{"formula": "Ba₄O₆Sn", "sg": "R3̄c, rhombohedral", "xc": "ML-r2SCAN shifted to the HSE06 gap", "birefringence at long wavelengths": 0.0182}
{"formula": "B₂BeCl₆", "sg": "Ibam, orthorhombic", "xc": "ML-r2SCAN+rVV10 shifted to the HSE06 gap", "birefringence at long wavelengths": 0.090}